ML estimates for materials that may not exist (not first-principles results):

Q: What does ML-r²SCAN+rVV10 give for Ca7Co3P2Au2 (P-4m2)?
A: The formation enthalpy is -0.6 eV/atom.